Machine-learning estimates, not calculations

compound; functional; remark; result
Mg(10-10) (P6_3/mmc)/CaSnF6(11-20) (R-3); surrogate r²SCAN+rVV10; this method failed a lab check: work of separation; interface separation energy 2.45 J/m2
Ga(010) on Sn-ended Ti2SnC(0001) (211 MAX structure); surrogate r²SCAN+rVV10; this method has passed no lab check, and failed one on pairs that react; work of interfacial separation per unit area 1.72 J/m2
V(110) (Im-3m)/TaIr3(100) (Pm-3m); surrogate r²SCAN+rVV10; -; interface separation energy 6.28 J/m2
FeRh(110) (Pm-3m)/SrAgP(10-10) (P6_3/mmc); surrogate r²SCAN+rVV10; this method failed a lab check: work of separation; interface separation energy 1.66 J/m2
MgAl2O4(111) (Fd-3m)/SiS2(100) (Ibam); surrogate r²SCAN+rVV10; -; interface separation energy 0.39 J/m2
Pm-3m TmAu(111) on P-6m2 WN(0001); surrogate r²SCAN+rVV10; -; interface separation energy 4.48 J/m2
Rh(100) (Fm-3m)/Sb2AsS2(20-1) (C2/m); surrogate r²SCAN+rVV10; this method failed a lab check: work of separation; interface separation energy 2.51 J/m2
YB2(11-20) (P6/mmm)/HoTe(100) (Fm-3m); surrogate r²SCAN+rVV10; -; interface separation energy 1.56 J/m2
KYS2(10-11) (R-3m)/RbHoSe2(0001) (R-3m); surrogate r²SCAN+rVV10; -; interface separation energy 0.64 J/m2
Ca(100) (Fm-3m)/ThS2(100) (Pnma); surrogate r²SCAN+rVV10; this method failed a lab check: work of separation; interface separation energy 1.69 J/m2
Pm-3m MgPd(111) on Cmcm HfGe2(010); surrogate r²SCAN+rVV10; -; interface separation energy 2.79 J/m2
P-4m2 Ga2AsP(001) [zincblende (100)] on Pnnm FeP2(101); surrogate r²SCAN+rVV10; -; interface separation energy 1.97 J/m2
Zr(0001) (P6_3/mmc)/Nb(110) (Im-3m); surrogate r²SCAN+rVV10; -; interface separation energy 4.01 J/m2
Ti2GaC(0001) (P6_3/mmc)/Ga2O3(01-12) (R-3c); surrogate r²SCAN+rVV10; this method failed a lab check: work of separation; interface separation energy 4.28 J/m2
Fm-3m SnTe(110) on F-43m InSb(100); surrogate r²SCAN+rVV10; -; interface separation energy 0.48 J/m2
Al(110) (Fm-3m)/MgPd(110) (Pm-3m); surrogate r²SCAN+rVV10; -; interface separation energy 2.26 J/m2